A fitted model's guesses (not calculations).

With ML-r²SCAN+rVV10, we obtain for amorphous Hf0.38Zn0.23Nb0.21Zr0.18Ox (remark: a learned potential made the glass) a density ρ of 6.95 g/cm^3.
With ML-r²SCAN+rVV10, we obtain for amorphous Zn0.4W0.28Ge0.24Ga0.08Ox (remark: a learned potential made the glass) a density ρ of 5.45 g/cm^3.
Calculations on amorphous Mg59Nb41 oxide with ML-r²SCAN+rVV10 (remark: a learned potential made the glass) yield a density ρ of 4.17 g/cm^3.
With ML-r²SCAN+rVV10, we obtain for amorphous silicon aluminum oxynitride (Si0.82Al0.18O1.163N0.498) (remark: a learned potential made the glass) a density ρ of 2.64 g/cm^3.
With ML-r²SCAN+rVV10, we obtain for amorphous zirconium silicon aluminum oxynitride (Zr0.35Si0.35Al0.3O1.212N0.426) (remark: a learned potential made the glass) a density ρ of 3.89 g/cm^3.
With ML-r²SCAN+rVV10, we obtain for amorphous Se46Zn37Al17 oxide (remark: a learned potential made the glass) a density ρ of 4.42 g/cm^3.
With ML-r²SCAN, we obtain for amorphous Fe0.76B0.2W0.04 (remark: a learned potential made the glass) a density ρ of 8.06 g/cm^3.
Calculations on amorphous Ti43Co31B26 with ML-r²SCAN (remark: a learned potential made the glass) yield a density ρ of 6.00 g/cm^3.
With ML-r²SCAN+rVV10, we obtain for amorphous Zr45Si30Nb25 oxide (remark: a learned potential made the glass) a density ρ of 4.24 g/cm^3.
Calculations on amorphous Co39B39Mo6Nb16 with ML-r²SCAN (remark: a learned potential made the glass) yield a density ρ of 7.97 g/cm^3.
Calculations on amorphous Ge14Sb17Ga14Te55 with ML-r²SCAN+rVV10 (remark: a learned potential made the glass) yield a density ρ of 5.56 g/cm^3.
With ML-r²SCAN+rVV10, we obtain for amorphous B0.57Ti0.25Si0.12La0.06Ox (remark: a learned potential made the glass) a density ρ of 2.83 g/cm^3.